Properties predicted by machine learning for known or invented materials.

ML-r2SCAN+rVV10 with HSE06 band edges run on hafnium diselenide in P63/mmc, #194, Hf_i center, at the chemical potential limit most favorable to the defect (remark: further charges may be stable) finished: formation energy with Fermi level in mid gap = -1.0 eV
ML-r2SCAN with HSE06 band edges run on ordered Ga0.75Al0.25P in P-43m, #215, Si_Al center, at the chemical potential limit most favorable to the defect (remark: further charges may be stable) finished: formation energy with Fermi level in mid gap = 0.1 eV
ML-r2SCAN with HSE06 band edges run on Li4Th2GaP5 in Cmmm, #65, P_Li center, at the chemical potential limit most favorable to the defect (remark: further charges may be stable) finished: formation energy with Fermi level in mid gap = 1.4 eV
an ML model of the study of a defect (r2SCAN, against HSE06's band edges) run on CdZnSi2P4 in I-4, #82, C_P center (remark: further charges may be stable) finished: defect's formation energy in mid-gap, under the growth that favours it = 1.8 eV
ML-r2SCAN with HSE06 band edges run on Ca3Zn3S2O12 in Ia-3d, #230, Zn_S center, at the chemical potential limit most favorable to the defect (remark: further charges may be stable) finished: formation energy with Fermi level in mid gap = 3.3 eV
ML-r2SCAN+rVV10 with HSE06 band edges run on Hg2BeTe3 in Cmc21, #36, Ta_Hg center, at the chemical potential limit most favorable to the defect (remark: further charges may be stable) finished: formation energy with Fermi level in mid gap = 2.2 eV
ML-r2SCAN with HSE06 band edges run on C10H18 in P21/c, #14, V_C center, at the chemical potential limit most favorable to the defect (remark: further charges may be stable) finished: formation energy with Fermi level in mid gap = 0.9 eV
ML-r2SCAN with HSE06 band edges run on Sr2Mg3S5 in I4/mmm, interstitial S, in the growth that favours it most (remark: further charges may be stable) finished: formation energy with Fermi level in mid gap = 0.9 eV
an ML model of the study of a defect (r2SCAN, against HSE06's band edges) run on copper(I) tetracyanoborate in P-43m, #215, F_i center (remark: further charges may be stable) finished: defect's formation energy in mid-gap, under the growth that favours it = 1.4 eV
ML-r2SCAN with HSE06 band edges run on lanthanum oxyfluoride in P4/nmm, #129, Cl_i center, at the chemical potential limit most favorable to the defect (remark: further charges may be stable) finished: formation energy with Fermi level in mid gap = 2.7 eV
ML-r2SCAN with HSE06 band edges run on inverse spinel magnesium gallate in P4122, #91, S_O center, at the chemical potential limit most favorable to the defect (remark: further charges may be stable) finished: formation energy with Fermi level in mid gap = 2.0 eV
ML-r2SCAN with HSE06 band edges run on MgB2C2 in P-3m1, C vacancy, in the growth that favours it most (remark: further charges may be stable) finished: formation energy with Fermi level in mid gap = 3.2 eV